# Surrogate-model predictions for materials that may not exist

CrGeO₈Pb₃Pt (space group P-1); ML-HSE06; predicted energy gap: 2.12 eV